# Surrogate-model predictions (not first-principles results)

Formula	Space group	Functional	Remark	Result
Ni3Ra4O9	R32	ML-DFT (r2SCAN)	-	highest e31,f under substrate clamping 0.20 C/m²
Li2SO4	Cmcm	ML-DFT (r2SCAN)	-	elastic constant C11 114 GPa
BiAl5Sn4Sb6As2	P1	ML-DFT (r2SCAN)	-	Young's modulus E 70 GPa
Pt(001) on Ta2C(01−11) (anti-CdI2 structure)	-	ML-r2SCAN+rVV10	this method failed a lab check	work of adhesion (limited to the metal's work of cohesion) 5 J/m2